Estimates from a network trained on simulations for materials that may not exist (not first-principles results):

formula; space group; method; result
V2Mn12B7; No. 174; ML-r2SCAN; spin polarization P of the electric current 6 %
CaYCuSe3; No. 63; ML-r2SCAN; α_e 1.7
Sr3V4W6; No. 200; ML-r2SCAN; longitudinal sound velocity 4.0 km s⁻¹
Na4Mg6SiGeAs8; P-1; ML-r²SCAN + spin-orbit coupling; valence-band spin splitting 0.0 meV